Machine-learning estimates, not calculations

When the N_O-Hf_i pair in ferroelectric orthorhombic HfO2 is calculated with estimated HSE06, the fixed-charge binding energy (q = +7) is -1.47 eV. We ran surrogate HSE06 on the Sb_Si-V_C complex in 3C-SiC and found that its binding energy of the pair in charge state 0 is 2.09 eV.